{"compound": "As2 Be2 Sr1", "space_group": "P-3m1, trigonal", "method": "ML-DFT (r2SCAN)", "shear modulus [GPa]": 51}
{"compound": "Br23 Cs3 Ge6 Sn2", "space_group": "P1, triclinic", "method": "ML-r2SCAN+rVV10", "bulk modulus [GPa]": 12}
{"compound": "Mg1 N2 Th1", "space_group": "P2_1/c, monoclinic", "system": "neutral vacancy on the nitrogen sublattice (V_N), N-rich limit", "method": "ML-DFT (r2SCAN)", "formation energy [eV]": 3.9}
{"compound": "CaGa2As2 (11-20) covered by Bi12GeO20 (110)", "method": "ML-r2SCAN+rVV10", "remark": "this method failed a lab check", "work of separation [J/m²]": 1.0}
{"compound": "Cu4 Ge4 Y3", "space_group": "Immm, orthorhombic", "method": "ML-DFT (r2SCAN)", "shear modulus [GPa]": 73}
{"compound": "Pt1 Sb2 Te5", "space_group": "I4/mmm, tetragonal", "method": "ML-r2SCAN+rVV10", "shear modulus [GPa]": 19}
{"compound": "amorphous W0.64Ga0.36OxNy (N/(N+O) = 0.5)", "method": "ML-r2SCAN+rVV10", "remark": "a learned potential made the glass", "formation energy [eV/atom]": -1.4}
{"compound": "B2 Ba1 H8", "space_group": "Pbcn, orthorhombic", "method": "ML-DFT (r2SCAN)", "mean electron effective mass [electron masses]": 1.0}
{"compound": "Ba1 Cu2 S3 Sr1", "space_group": "Pnma, orthorhombic", "system": "temperature: 300", "method": "ML-r2SCAN+rVV10", "mean lattice thermal conductivity with one isotope of each element at 300 K by the Boltzmann equation in r2SCAN [W/(m K)]": 1.3}
{"compound": "interface between Na (110) and Ga2O3 (100) (β-gallia type)", "method": "ML-r2SCAN+rVV10 with HSE06 band edges", "electron barrier [eV]": -0.2}
{"compound": "amorphous As17Ga11Ge32S40", "method": "ML-r2SCAN+D3", "remark": "a learned potential made the glass", "formation energy [eV/atom]": -0.2}
{"compound": "1L-HfS2/Zr (0001)", "method": "ML-r2SCAN+rVV10 with HSE06 band edges", "remark": "this method failed a lab check", "electron barrier [eV]": 0.5}
{"compound": "In1 Mg2 Se12 Y3 Zn4", "space_group": "P-1, triclinic", "method": "ML-r2SCAN+rVV10", "mean linear thermal expansion at 300 K [ppm/K]": 9}
{"compound": "Cs2 Na1 P2 Sc1", "space_group": "Ibam, orthorhombic", "method": "ML-DFT (r2SCAN)", "predicted band gap [eV]": 1.6}
{"compound": "Cs1 K1 La4 Mn1 Ni2 Se9", "space_group": "P-1, triclinic", "method": "ML-hybrid DFT (HSE06)", "predicted band gap [eV]": 1.6}
{"compound": "a-Al2O3/largely disordered LuHf interface, with 4.5 O/nm² at the interface", "method": "ML-DFT (r2SCAN)", "remark": "a learned potential made the glass", "unrelaxed work of separation [J/m²]": 3.9}